These calculated values have been blurred a little, so none is exact

Within approximate HSE06, interstitial As atoms carrying total charge +1 in BN in P63/mmc (hexagonal, unpaired electrons: 2) is found to have a migration energy (within the (0 0 1) plane) of 0.14 eV.